Neither calculated nor measured, every value below is a machine-learned model's estimate of what the named method would find. Some random noise has been added.

Checked the surrogate r2SCAN segregation energy (negative when the best interface site is more stable than a site inside the semiconductor) for the Na interstitial at the boundary between SiGe(100) and a film of CaGe (remark: an idealized interface) and got -1.0 eV.
Method: surrogate HSE06; property: binding energy (positive if they attract) (between neutral defects); structure: the Mg_Ge–C_Si complex in zinc blende Si0.5Ge0.5 (F-43m, an ordered alloy); value: 1.30 eV.
With exchange and correlation described by surrogate HSE06, the association energy (neutral pair from neutral constituents, positive if bound) for Ti on Si's site next to vanadium on Si's site in diamond cubic Si (Fd-3m) is 1.5 eV.
Within the surrogate r²SCAN+rVV10 approximation, the relaxed adhesion energy (work per area to split the interface, minimized over which surface keeps the impurity) for lithium niobate-type LiTaO3(10-10) covered first with 6.4e14 atoms/cm² of Mg and then with Au(111) (remark: this method failed a lab check: a work of adhesion's change between two substrates) takes the value 1.7 J/m².
This section concerns the first-neighbour pair formed by Br on the S sublattice and the Ru adatom in ML MoS2, whose pair binding strength (energy by which the neutral pair lies below its separate neutral constituents) in surrogate HSE06 is 2.0 eV.
Our surrogate HSE06 estimate of the binding energy of the complex (energy cost of separating the pair) for neutral pair from neutral constituents for the Sb-Pd pair (Sb_O–Pd_Ti) in rutile (titanium(IV) oxide) is 3.67 eV.
In the case of the Ir(111)/rock salt-type VN(001) boundary decorated with Mn impurities at 9.8e14 cm⁻² (remark: this method has passed no lab check, and failed one on pairs that react), the relaxed work of separation (cost per unit area of detaching the film, with the impurity on the more favourable face) from surrogate r²SCAN+rVV10 is 4.1 J/m².
[surrogate r2SCAN] The relaxed separation energy per unit area for Cr(110) on C-terminated tungsten carbide-type WC(0001) with 1.4e15 atoms/cm² of Zr trapped beneath the film (remark: not checked against measurements) is about 5.0 J/m².
System: an interstitial Cr atom complexed with Bi on the O site (Cr_i–Bi_O) in cubic In2O3; functional: surrogate HSE06; E_bind for neutral pair from neutral constituents (positive if bound): 1.2 eV.
As for the S_Si-Ti_Si complex in Si, the association energy (energy released on pairing) for neutral defects with surrogate HSE06 comes out at 2.3 eV.
Question: For the H interstitial neighboring the Li interstitial in ZnTe (#216), what is the binding energy (positive if they attract) (between neutral defects) in surrogate HSE06? Answer: 1.3 eV.
The surrogate HSE06 value of the association energy (energy cost of separating the pair) for neutral defects for a Co substitutional paired with a Sc substitutional (Co(Si)–Sc(Si)) in elemental silicon (Si) is about 1.86 eV.
In the surrogate HSE06 description of B on Ge's site next to interstitial Na in diamond-cubic Ge (Fd-3m), the association energy for neutral defects (isolated defects minus complex) is about 1.3 eV.
The surrogate r2SCAN result for the bulk-to-interface transfer energy (dopant energy at the best interface site minus that in the semiconductor) of an interface between Pd5In3 (relaxed from COD 1539292) and Si(111) containing the P_Si substitutional defect (remark: an idealized interface) is -0.9 eV.
Result for the complex formed by a titanium atom occupying a tin lattice site and a lithium atom occupying a tin lattice site in rutile SnO2, surrogate HSE06 level, pairing energy for neutral defects (positive means attraction): about 0.8 eV.
Property: neutral-interstitial binding energy; system: an interstitial Al atom held at a vacant site bordered by two Al in substitutional positions in diamond cubic Si; surrogate HSE06 value: about 3.9 eV.
In this work, the binding energy (positive if they attract) (between neutral defects) for S on Ge's site next to interstitial Au in zinc-blende SiGe (F-43m, an ordered alloy) at the surrogate HSE06 level is about 1.7 eV.
The surrogate HSE06 association energy for neutral defects (isolated defects minus complex) for P on O's site next to interstitial Co in rhombohedral LaAlO3 (R-3c) is 3.9 eV.
